NaTaO3/SrTiO3 on KNbO3(001) | an ML model of a dielectric-dependent hybrid+SOC (remark: this method failed a lab check) | hole barrier from the first layer into the second: -0.40 eV
KTa0.25Sb0.75O3–PbTi0.25Ge0.75O3 heterointerface grown on K0.5Na0.5NbO3(001) | an ML model of a dielectric-dependent hybrid+SOC (remark: this method failed a lab check) | hole barrier from the first layer into the second: -1.56 eV
BaSn0.5Ti0.5O3/NaTaO3 on Ba0.5Pb0.5Hf0.5Ti0.5O3(001) | an ML model of a dielectric-dependent hybrid+SOC (remark: this method failed a lab check) | hole barrier from the first layer into the second: -0.16 eV
PbHfO3–YAlO3 heterointerface grown on SrTiO3(001) | an ML model of a dielectric-dependent hybrid+SOC (remark: this method failed a lab check) | hole barrier from the first layer into the second: 1.05 eV
Y0.5Bi0.5ScO3–Sr0.5Pb0.5HfO3 heterointerface grown on K0.5Ag0.5NbO3(001) | an ML model of a dielectric-dependent hybrid+SOC (remark: this method failed a lab check) | hole barrier from the first layer into the second: 0.19 eV
β-AlIn0.5Ga0.5O3–β-(Al0.375Ga0.625)2O3 heterointerface grown on β-Al0.25Ga1.75O3(−201) | an ML model of a dielectric-dependent hybrid+SOC (remark: this method failed a lab check) | hole barrier from the first layer into the second: 0.38 eV
KTaO3–SrHfO3 heterointerface grown on NdScO3(001) | an ML model of a dielectric-dependent hybrid+SOC (remark: this method failed a lab check) | hole barrier from the first layer into the second: 0.31 eV
β-Al1.5In0.25Ga0.25O3–β-Al1.25In0.25Ga0.5O3 heterointerface grown on β-Ga2O3(001) | an ML model of a dielectric-dependent hybrid+SOC (remark: this method failed a lab check) | hole barrier from the first layer into the second: -0.08 eV
β-Al1.5In0.25Ga0.25O3–β-Al0.5In0.25Ga1.25O3 heterointerface grown on β-Al0.5Ga1.5O3(010) | an ML model of a dielectric-dependent hybrid+SOC (remark: this method failed a lab check) | hole barrier from the first layer into the second: -0.30 eV
LaScO3/SrHf0.25Sn0.75O3 on LSAT(001) | an ML model of a dielectric-dependent hybrid+SOC (remark: this method failed a lab check) | hole barrier from the first layer into the second: 0.81 eV
β-In0.5Ga1.5O3/β-Ga2O3 on β-Ga2O3(001) | an ML model of a dielectric-dependent hybrid+SOC (remark: this method failed a lab check) | hole barrier from the first layer into the second: 0.11 eV
PbTiO3–Ca0.5Pb0.5Zr0.5Hf0.5O3 heterointerface grown on SrSn0.75Ti0.25O3(001) | an ML model of a dielectric-dependent hybrid+SOC (remark: this method failed a lab check) | hole barrier from the first layer into the second: -0.02 eV
β-(Al0.75In0.25)2O3–β-Al1.25In0.5Ga0.25O3 heterointerface grown on β-Al1.25Ga0.75O3(−201) | an ML model of a dielectric-dependent hybrid+SOC (remark: this method failed a lab check) | hole barrier from the first layer into the second: -0.15 eV
PbTiO3/PbHf0.5Ti0.5O3 on LaScO3(001) | an ML model of a dielectric-dependent hybrid+SOC (remark: this method failed a lab check) | hole barrier from the first layer into the second: 0.16 eV
LaScO3–KTaO3 heterointerface grown on SrTiO3(001) | an ML model of a dielectric-dependent hybrid+SOC (remark: this method failed a lab check) | hole barrier from the first layer into the second: 0.28 eV
BaSnO3–Ba0.5Pb0.5TiO3 heterointerface grown on GdScO3(001) | an ML model of a dielectric-dependent hybrid+SOC (remark: this method failed a lab check) | hole barrier from the first layer into the second: -1.48 eV
Ba0.5Ca0.5HfO3–NaNbO3 heterointerface grown on Na0.5Ag0.5TaO3(001) | an ML model of a dielectric-dependent hybrid+SOC (remark: this method failed a lab check) | hole barrier from the first layer into the second: -0.22 eV
β-(Al0.75Ga0.25)2O3–β-AlIn0.5Ga0.5O3 heterointerface grown on β-Al0.25In0.25Ga1.5O3(010) | an ML model of a dielectric-dependent hybrid+SOC (remark: this method failed a lab check) | hole barrier from the first layer into the second: -0.07 eV
Y0.5Bi0.5ScO3–NaSbO3 heterointerface grown on LaGaO3(001) | an ML model of a dielectric-dependent hybrid+SOC (remark: this method failed a lab check) | hole barrier from the first layer into the second: 1.83 eV
PbHfO3/Ba0.5Pb0.5Sn0.5Ti0.5O3 on AgNbO3(001) | an ML model of a dielectric-dependent hybrid+SOC (remark: this method failed a lab check) | hole barrier from the first layer into the second: 0.48 eV
β-(Al0.625Ga0.375)2O3–β-Al1.25In0.25Ga0.5O3 heterointerface grown on β-Al0.75In0.25GaO3(010) | an ML model of a dielectric-dependent hybrid+SOC (remark: this method failed a lab check) | hole barrier from the first layer into the second: 0.08 eV
BiGaO3/BiScO3 on SrHfO3(001) | an ML model of a dielectric-dependent hybrid+SOC (remark: this method failed a lab check) | hole barrier from the first layer into the second: 0.15 eV
YAl0.5In0.5O3/LaAl0.75In0.25O3 on NdScO3(001) | an ML model of a dielectric-dependent hybrid+SOC (remark: this method failed a lab check) | hole barrier from the first layer into the second: -0.14 eV
BaZr0.25Ge0.75O3–Sr0.5Pb0.5TiO3 heterointerface grown on BaZr0.25Ge0.75O3(001) | an ML model of a dielectric-dependent hybrid+SOC (remark: this method failed a lab check) | hole barrier from the first layer into the second: -1.07 eV